Task: estimate the ML-r²SCAN+rVV10 result for In3MnAu2 in Cmcm.
Answer: bulk modulus 79 GPa

Q: What does ML-r2SCAN give for Mg2TaNi4Sn4 in #99?
A: The bulk modulus is 101 GPa.

Task: estimate the ML-r²SCAN+rVV10 result for C7H12Cl6N6O6 in C2.
Answer: bulk modulus 17.6 GPa

Q: What does ML-r2SCAN give for VCu2 in #67?
A: The bulk modulus is 160 GPa.

Q: What does ML-r2SCAN give for Mn5Zn5Pd2Au8 in #123?
A: The bulk modulus is 130 GPa.

Q: What does ML-r2SCAN give for Mg2Pd6Cu in #136?
A: The bulk modulus is 144 GPa.

Q: What does ML-r²SCAN+rVV10 give for CsOsBr6 in #148?
A: The bulk modulus is 15.9 GPa.

Task: estimate the ML-r2SCAN result for HfSc2In6Ag3 in #123.
Answer: bulk modulus 82 GPa

Task: estimate the ML-r2SCAN result for CeTiO4 in Ibam.
Answer: bulk modulus 163 GPa

Q: What does ML-r2SCAN give for Ru4In3Pb3 in P3m1?
A: The bulk modulus is 102 GPa.

Task: estimate the ML-r2SCAN result for AgErTa2O7 in P4/mmm.
Answer: bulk modulus 176 GPa

Task: estimate the ML-r²SCAN+rVV10 result for Y2Zr2Sc5Ti3CuTe8 in Pmmn.
Answer: bulk modulus 82 GPa